Crystal, Theory, Remark, Separation work [J m-2]
Os(0001) on MgTiO3(0001) (ilmenite structure), ML-r2SCAN+rVV10, this method failed a lab check, 0.85
interface between Sc (0001) and CeO2 (111), ML-r2SCAN+rVV10, this method failed a lab check, 3.32
interface between Al (111) and CaO (001), ML-r2SCAN+rVV10, this method failed a lab check, 0.83
interface between CuZn (110) and anatase-type TiO2 (101), ML-r2SCAN+rVV10, this method failed a lab check, 0.68
Hf(0001) on Si-ended Ti3SiC2(0001) (312 MAX structure), ML-r2SCAN+rVV10, this method failed a lab check, 4.55
interface between Pb (111) and NiSi (011), ML-r2SCAN+rVV10, this method failed a lab check, 1.43
interface between Ni (111) and ZnTiO3 (10−14), ML-r2SCAN+rVV10, this method failed a lab check, 1.48
interface between TiN (001) and B-terminated ScB2 (11−21), ML-r2SCAN+rVV10, this method failed a lab check, 2.36
Al(111) on IrO2(110) (rutile structure), ML-r2SCAN+rVV10, this method failed a lab check, 3.70
interface between Ag (001) and S-terminated Ti2SC (0001), ML-r2SCAN+rVV10, this method failed a lab check, 1.55
AgMg(110) on MoN-ended MoN(11−20) (δ-MoN structure), ML-r2SCAN+rVV10, this method failed a lab check, 2.31
In(101) on B-ended TiB2(0001) (aluminium diboride structure), ML-r2SCAN+rVV10, this method failed a lab check, 2.42
interface between Sb (0001) and TaC (001), ML-r2SCAN+rVV10, this method failed a lab check, 0.72
interface between In (101) and C49-type TiSi2 (111), ML-r2SCAN+rVV10, this method failed a lab check, 1.26
Rh(111) on V2C(111) (ζ-Fe2N structure), ML-r2SCAN+rVV10, this method failed a lab check, 4.56
Rh(111) on Pd2Si(0001) (Fe2P structure), ML-r2SCAN+rVV10, this method failed a lab check, 3.73
interface between CuAu (101) and Ti-terminated Ti2AlC (0001), ML-r2SCAN+rVV10, this method failed a lab check, 4.24
Sr(001) on AlN(10−10) (wurtzite structure), ML-r2SCAN+rVV10, this method failed a lab check, 1.36
interface between Hf (0001) and α-cristobalite-type SiO2 (111), ML-r2SCAN+rVV10, this method failed a lab check, 1.91
interface between TiN (001) and MoC (10−11), ML-r2SCAN+rVV10, this method failed a lab check, 2.38
CuZn(110) on ThO2(110) (fluorite structure), ML-r2SCAN+rVV10, this method failed a lab check, 0.94
interface between Zr (0001) and Sn-terminated CaSnO3 (010), ML-r2SCAN+rVV10, this method failed a lab check, 4.65
Ni(111) on SnO2(110) (rutile structure), ML-r2SCAN+rVV10, this method failed a lab check, 1.89
interface between Cr (110) and AlN (10−10), ML-r2SCAN+rVV10, this method failed a lab check, 2.84
interface between Pd (001) and Al-terminated LiAlO2 (101), ML-r2SCAN+rVV10, this method failed a lab check, 1.48
interface between K (110) and KMgF3 (110), ML-r2SCAN+rVV10, this method failed a lab check, 0.34
interface between Na (110) and ZrO2-terminated BaZrO3 (001), ML-r2SCAN+rVV10, this method failed a lab check, 0.71
interface between Al3Sc (111) and Nb2O5 (111), ML-r2SCAN+rVV10, this method failed a lab check, 1.43
V(110) on CdF2(111) (fluorite structure), ML-r2SCAN+rVV10, this method failed a lab check, 2.22
Sn(100) on CaF2(110) (fluorite structure), ML-r2SCAN+rVV10, this method failed a lab check, 0.33
interface between Al3Sc (111) and LaInO3 (010), ML-r2SCAN+rVV10, this method failed a lab check, 2.65
interface between Ni (001) and W5Si3 (101), ML-r2SCAN+rVV10, this method failed a lab check, 4.73